## PoSe2Y2 (space group I41md)
ML-r2SCAN+rVV10 shifted to the HSE06 gap results
direct-transition absorption coefficient α(589 nm): 0.1 per μm

## Ba2InSbTe5 (space group Pnma)
ML-r2SCAN results
phonon contribution to the Helmholtz free energy (T = 100 K): 4.6 meV per atom